formula, space group, case, functional, remark, result
rhombohedral PaOSeCl, R3m, "neutral V_Se defect, Se-rich conditions", ML-r2SCAN+rVV10, -, E_form 1.47 eV
Pd2Si(10−11) with a Zn(0001) overlayer, -, -, ML-r2SCAN+rVV10, this method failed a lab check, ideal work of separation (W_sep) 1.92 J m-2
triclinic ordered SnSe0.5S0.5, P-1, "interstitial tin (Sn_i) diffusion, ion charge: 2, path: the easiest", ML-r2SCAN+rVV10 on a learned potential's paths, -, Em 0.33 eV
triclinic CoSnNbO6, P-1, -, ML-r2SCAN+U, without LO-TO splitting, maximum zone-center phonon frequency (no LO-TO splitting) 807 cm⁻¹
cubic Mg24Bi8N7, Pm-3m, "migration of the nitrogen vacancy, path: the easiest", ML-r2SCAN on a learned potential's paths, -, Em 2.83 eV
stack with a mixed oxide of gadolinium (75%) and vanadium (25%) between amorphous SiO2 and amorphous HfO2, -, -, ML-r2SCAN meta-GGA, a learned potential made the glass; this method failed a lab check; the HfO2 is largely crystalline, change in threshold voltage -0.342 V
AlAs0.375P0.625/In0.375Al0.625As0.75P0.25 on InP(001), -, -, ML-HSE06 + spin-orbit coupling, this method failed a lab check, Ec(second layer) - Ec(first layer) 0.43 eV
tetragonal Hf2ON2, I4/mmm, C_N defect, ML-r2SCAN with HSE06 band edges, further charges may be stable, ε(0/−) − Ev 1.09 eV
Immm Na2PtO2(001) on R-3m RbDyO2(0001), -, -, ML-r2SCAN+rVV10 with HSE06 band edges, 4f levels left out, Ev(film) - Ev(substrate) -0.39 eV
orthorhombic BaYAgSe2O(001), Cmcm, from the bulk band edges, ML-r2SCAN+rVV10, -, VBM depth below vacuum 4.40 eV
monoclinic RbAsSe3, P2_1, -, ML-r2SCAN+rVV10, -, hole mass 1.28 mₑ
"melt-quenched amorphous Si–Se–S (7 at.% Si, 82 at.% Se and 11 at.% S)", -, -, ML-r2SCAN meta-GGA, a learned potential made the glass, dielectric constant κ (static) 7.19